Rough figures, taken from calculations and perturbed at random

With approximate HSE06, we obtain for Ca on Zr's site next to N on O's site in monoclinic ZrO2 (P21/c) a (+3/+2) thermodynamic transition level above the valence band edge of 1.07 eV.
With approximate HSE06, we obtain for Sc on Hf's site next to Ta on Hf's site in HfO2 (Pca21) (remark: some electrons of Sc_Hf–Ta_Hf(-4) may be the host's own) a (-2/-4) thermodynamic transition level above the valence band edge of 5.5 eV.